Surrogate-model predictions for materials that may not exist:

[ML-r²SCAN shifted to the HSE06 gap] KMoTeO6 (space group P-31c): static refractive index n(0) = 2.03